CaSi (calcium monosilicide) (#63) | ML-r2SCAN | mean linear thermal expansion at 300 K 13.2 ppm/K